Task: estimate the ML-DFT-r2SCAN result for Ba$_{2}$CaIn$_{2}$O$_{6}$ in I4/mmm.
Answer: estimated direct gap E$_{g}$^dir 1.94 eV

Q: What does ML-r2SCAN+U shifted to the HSE06 gap give for SrLiMnNbO6 in I-4m2?
A: The estimated absorption edge offset above E$_{g}$ is 0.533 eV.

Q: What does ML-r2SCAN+rVV10 give for hexagonal ScTe (10$\bar{1}$0) with a hexagonal TiB$_{2}$ (0001) overlayer?
A: The contact potential difference is 2.02 eV.

Q: What does ML-DFT-r2SCAN give for CaCoRuC2 in I-4m2?
A: The volume-specific absorption cross-section σ$_{abs}$/V of a small sphere in H₂O (400–700 nm) is 15.6 μm²/μm³.